NaHgPO4 in P-421m; ML-r²SCAN+rVV10 (remark: without LO-TO splitting); maximum zone-center phonon frequency (no LO-TO splitting): 1092 1/cm
Rh(001)/MgSiN2(100) (β-NaFeO2 structure) stack; ML-r²SCAN+rVV10 (remark: this method failed a lab check); work of separation: 2.82 J/m2
orthorhombic Nb2Mg2O7 in Imma, No. 74; ML-DD-r²SCANH with spin-orbit coupling; predicted Eg: 4.84 eV
non-crystalline 82.4TiO2·17.6Ta2O5; ML-r²SCAN+rVV10 (remark: a learned potential made the glass); formation energy: -3.21 eV per atom
hexagonal In2NiRhMg4 in P-6m2, No. 187; ML-DFT-r2SCAN; free-carrier plasma frequency: 5.35 eV
trigonal Y13Pr7 in P3121, No. 152; ML-DFT-r2SCAN; formation enthalpy: 0.02 eV per atom
rhombohedral Pd17Ba2 in R-3m, No. 166; ML-DFT-r2SCAN; free-carrier plasma frequency: 2.79 eV
orthorhombic Cu2VF7 in C2221, No. 20, temp. 300 K; ML-r²SCAN+U; lattice thermal conductivity κl in the absence of isotopic disorder: 1.98 W m-1 K-1